Surrogate-model predictions

| Crystal | Theory | Remark | Work of separation [J/m²] |
|---|---|---|---|
| I4/m Nb4N5 (001) grown on Fm-3m Rh (111) | estimated r2SCAN+rVV10 | - | 3.2 |
| P63/mmc Ti2AlC (0001) grown on P63/mmc Zr3Al3C5 (0001) | estimated r2SCAN+rVV10 | - | 3.45 |
| Im-3m Nb (100) grown on Pnnm CaCl2 (100) | estimated r2SCAN+rVV10 | this method failed a lab check: work of separation | 0.65 |
| I-42d CuBSe2 (110) grown on Pnma Sr3SiO (100) | estimated r2SCAN+rVV10 | - | 1.25 |
| Pm-3m TiIr3 (100) grown on R-3m PdCoO2 (0001) | estimated r2SCAN+rVV10 | - | 5.64 |
| Pm-3m NdB6(111) on Pm-3m ScAl3(100) | estimated r2SCAN+rVV10 | - | 1.96 |
| Pmmn CuTe (001) grown on R-3c LaAlO3 (01-12) | estimated r2SCAN+rVV10 | this method failed a lab check: work of separation | 0.32 |
| Al (001)/ZrC (001) interface | estimated r2SCAN+rVV10 | this method has passed no lab check, and failed one on pairs that react | 2.21 |
| C2/m TaAs2 (20-1) grown on Fm-3m Pt (110) | estimated r2SCAN+rVV10 | - | 3.25 |
| I4/m Ti4O5 (101) grown on Fm-3m HgF2 (111) | estimated r2SCAN+rVV10 | this method failed a lab check: work of separation | 4.83 |
| Im-3m K(111) on Fd-3m LaRh2(100) | estimated r2SCAN+rVV10 | - | 1.03 |
| Pm-3m BaZrO3(110) on P4mm PbTiO3(210) | estimated r2SCAN+rVV10 | - | 2.03 |
| Fm-3m Pt (110) grown on F-43m GaAs (100) | estimated r2SCAN+rVV10 | this method failed a lab check: work of separation | 3.1 |
| F-43m GaAs (110) grown on Pm-3m Ca3BiN (110) | estimated r2SCAN+rVV10 | - | 0.8 |
| Pnma CoB (110) grown on P21/m HfSe3 (101) | estimated r2SCAN+rVV10 | this method failed a lab check: work of separation | 1.78 |
| F-43m GaSb (110) grown on R-3m Ba2PCl (10-14) | estimated r2SCAN+rVV10 | - | 0.59 |